# ML estimates for materials that may not exist (not calculations)

ML-r2SCAN+rVV10 run on Ca2SnO4 in Cmmm, temperature: 300 finished: mean lattice thermal conductivity with one isotope of each element at 300 K by the Boltzmann equation in r2SCAN = 16.4 W/(m K)
ML-r²SCAN run on cubic ordered Ba₀.₄Ca₀.₆Ni₃O₄ in Ia-3d, temperature: 300 K finished: isotopically pure lattice thermal conductivity = 6.1 W/(m K)
ML-r²SCAN run on monoclinic ZnCdAlTe₃ in Cm finished: mean lattice thermal conductivity with one isotope of each element at 300 K by the Boltzmann equation in r2SCAN = 4.9 W/(m K)
ML-r²SCAN run on trigonal CaMgBeSb₂ in P3m1, temperature: 300 finished: mean lattice thermal conductivity with one isotope of each element at 300 K by the Boltzmann equation in r2SCAN = 5.1 W/(m K)
ML-r²SCAN run on Ga2AlCrS6 in C2/c, at 300 K finished: isotopically pure lattice thermal conductivity = 7.3 W/(m K)
ML-r²SCAN run on monoclinic Ba₂Sr₄Th₂SnS₁₂ in P2₁ finished: mean lattice thermal conductivity with one isotope of each element at 300 K by the Boltzmann equation in r2SCAN = 0.94 W/(m K)
ML-r²SCAN run on rhombohedral Sr₃As₂ (strontium arsenide) in R-3c, temperature: 300 finished: mean lattice thermal conductivity with one isotope of each element at 300 K by the Boltzmann equation in r2SCAN = 2.10 W/(m K)
ML-r2SCAN+U run on HoYO3 in Pnma, at 300 K finished: isotopically pure lattice thermal conductivity = 1.74 W/(m K)
ML-r2SCAN+rVV10 run on tetragonal AgInGeSe₄ in I-4, temperature: 300 K finished: isotopically pure lattice thermal conductivity = 1.91 W/(m K)
ML-r2SCAN+U run on Be3C4Ge3O12S in P-43n, at 300 K finished: isotopically pure lattice thermal conductivity = 5.9 W/(m K)
ML-r2SCAN+rVV10 run on monoclinic CdGaAlSiAs₄ in Pc finished: mean lattice thermal conductivity with one isotope of each element at 300 K by the Boltzmann equation in r2SCAN = 12.4 W/(m K)
ML-r2SCAN+rVV10 run on hexagonal Li₃ZnP₃ in P-62c, temperature: 300 K finished: isotopically pure lattice thermal conductivity = 2.81 W/(m K)
ML-r²SCAN run on tetragonal NaCu₂PSe₄ in I-42m, temperature: 300 finished: mean lattice thermal conductivity with one isotope of each element at 300 K by the Boltzmann equation in r2SCAN = 0.79 W/(m K)
ML-r2SCAN+U run on Sr3ZrO5 in Pnma, at 300 K finished: isotopically pure lattice thermal conductivity = 2.52 W/(m K)
ML-r2SCAN+U run on farringtonite-type MgCo₂(PO₄)₂, temperature: 300 K finished: isotopically pure lattice thermal conductivity = 5.0 W/(m K)
ML-r²SCAN run on orthorhombic Sr₃AlP₃ in Cmce finished: mean lattice thermal conductivity with one isotope of each element at 300 K by the Boltzmann equation in r2SCAN = 2.28 W/(m K)
ML-r2SCAN+U run on rhombohedral Sr₃MgPtO₆ in R-3c, temperature: 300 K finished: isotopically pure lattice thermal conductivity = 5.3 W/(m K)
ML-r²SCAN run on Ce3N4 in R-3m, at 300 K finished: isotopically pure lattice thermal conductivity = 6.5 W/(m K)
ML-r²SCAN run on rhombohedral Zn₂InGaO₅ in R3m, temperature: 300 K finished: isotopically pure lattice thermal conductivity = 20.2 W/(m K)
ML-r²SCAN run on rhombohedral Sc₆SeO₁₂ in R-3, temperature: 300 K finished: isotopically pure lattice thermal conductivity = 7.1 W/(m K)
ML-r2SCAN+U run on monoclinic W(BrO₄)F in C2/c, temperature: 300 K finished: isotopically pure lattice thermal conductivity = 1.96 W/(m K)
ML-r²SCAN run on rhombohedral ordered ZnTe₀.₇₅Se₀.₂₅ in R3m finished: mean lattice thermal conductivity with one isotope of each element at 300 K by the Boltzmann equation in r2SCAN = 11.0 W/(m K)
ML-r2SCAN+U run on Li3NiCoMnO6 in C2, at 300 K finished: isotopically pure lattice thermal conductivity = 12.6 W/(m K)
ML-r²SCAN run on orthorhombic Hf₂Sc₂O₇ in Fmmm finished: mean lattice thermal conductivity with one isotope of each element at 300 K by the Boltzmann equation in r2SCAN = 4.9 W/(m K)